A fitted model's guesses for known or invented materials (not calculations).

When Ni(111) on MgSiN2(100) (β-NaFeO2 structure) is calculated with ML-r2SCAN+rVV10 (remark: this method failed a lab check), the W_sep is 2.39 J/m^2.

When the interface of AgNbO3 with SrHf0.5Ti0.5O3, pseudomorphic on BaSn0.5Ti0.5O3(001) is calculated with an ML model of a dielectric-dependent hybrid + spin-orbit coupling (remark: this method failed a lab check), the E_v(AgNbO3) - E_v(SrHf0.5Ti0.5O3) is 0.89 eV.

We ran ML-HSE06 + spin-orbit coupling on the interface of InAlP (In content 25%) with Al0.1875Ga0.8125P0.875Sb0.125, pseudomorphic on GaP(001) (remark: this method failed a lab check) and found that its E_c(Al0.1875Ga0.8125P0.875Sb0.125) - E_c(In0.25Al0.75P) is 0.32 eV.

When Ba11Cd4Os8O38 (P-1) is calculated with ML-r2SCAN, the valence-band hole effective mass is 11.1 m₀.